A fitted model's guesses for materials that may not exist (not first-principles results):

When Ca<sub>3</sub>TiInIr<sub>2</sub>Os<sub>2</sub>W (P3m1, No. 156) is calculated with ML-r2SCAN meta-GGA, the incompressibility is 117 GPa.

We ran ML-r2SCAN meta-GGA on Be<sub>13</sub>Hg<sub>3</sub> (Amm2, No. 38) and found that its incompressibility is 101 GPa.